Machine-learning estimates, not calculations

* Ca(001) on Sn-ended Ti2SnC(0001) (211 MAX structure): ML-r2SCAN+rVV10 (remark: this method has passed no lab check, and failed one on pairs that react) separation work 2.17 J m⁻²